Estimated by a model fitted to DFT

We ran ML-HSE06 on interstitial Be atoms [+2] in YOF (rhombohedral) and found that its diffusion barrier is 0.98 eV.

When Ag on Si's site next to Ge on Si's site in diamond cubic Si (Fd-3m) is calculated with ML-estimated HSE06 (remark: shallow levels aren't counted), the +1/0 charge-state transition energy above the VBM is 0.19 eV.

When Sr in interstitial configuration, q = +2 in SiC (F-43m) (3C) is calculated with ML-estimated r2SCAN, the rate-limiting migration barrier is 2.3 eV.

When the Y-on-Si substitution adjacent to substitutional Li on the Si site in sinoite (Si2N2O) is calculated with estimated HSE06 (remark: shallow levels aren't counted), the thermodynamic +2/+1 level above the valence band is 0.05 eV.